Estimates, from a fitted model

entry: Fe2Si2Dy | ML-estimated resistivity | 42.3 μΩ cm